This document contains no calculations or measurements, only machine-learned estimates of what each named method would give. Some random noise has been added.

The estimated r2SCAN+rVV10 number for the work of adhesion (energy per area to part the interface into relaxed surfaces, leaving the impurity where the energy is lower) of a layer of Au(111) on a substrate of zircon-type YVO4(100) with a sheet density of 1.2e15 B atoms per cm² sandwiched between them (remark: this method failed a lab check: a work of adhesion's change between two substrates) is 1.0 J/m².
Using estimated r2SCAN+rVV10, we find that the relaxed film-substrate work of separation for an overlayer of Bi(0001) on tungsten carbide-type TaN(10-10) with Cl impurities at 8.9e14 cm⁻² at the buried interface (remark: this method has passed no lab check, and failed one on pairs that react) is 0.54 J/m2.
We consider the Pd(111)/SrSnO3(001) (orthorhombic perovskite structure) boundary decorated with 5.4e14 atoms/cm² of F (remark: not checked against measurements), for which the estimated r2SCAN relaxed separation work (lower of the values for leaving the impurity on the film or on the substrate) is 1.8 J/m².
Result for a layer of Rh(111) on a substrate of δ-MoN-type MoN(10-11) with S at an areal density of 14.0 nm^-2 sandwiched between them (remark: this method has passed no lab check, and failed one on pairs that react), estimated r2SCAN+rVV10 level, relaxed work of adhesion: 2.6 J/m².
This section concerns Rh(001)/La2SiO5(-101) (X1 oxyorthosilicate structure) with S impurities at 1.3e15 cm⁻² between film and substrate (remark: not checked against measurements), whose interfacial work of separation in estimated r2SCAN is 0.3 J/m².
The estimated r2SCAN number for the interfacial work of separation of the Sn(100)/Hf-ended orthorhombic perovskite-type SrHfO3(101) stack with 6.0 atoms of O per square nanometre between the layers (remark: not checked against measurements) is about 1.0 J/m2.
For Ti-ended aluminium diboride-type TiB2(0001) covered first with C at a dose of 5.7e14 cm^-2 and then with NiAl(110) (remark: not checked against measurements), the film-substrate work of separation (including relaxation, with the impurity remaining on the surface where it is more stable) at the estimated r2SCAN level of theory is 3.63 J/m².
[estimated r2SCAN+rVV10] The interfacial work of separation (both surfaces relaxed, impurity retained by the one that binds it more strongly) for the W(110)-on-Nb2O5(110) (B-type pentoxide structure) interface carrying 4.8e14 atoms/cm² of S (remark: this method failed a lab check: a work of adhesion's change between two substrates) is 0.8 J/m2.
